Machine-learning estimates, not calculations

Within surrogate r²SCAN+rVV10, cobalt(0001) [P6₃/mmc] on top of YCu₅(101̄0) [P6/mmm] is found to have an interface separation energy of 3.25 J m-2.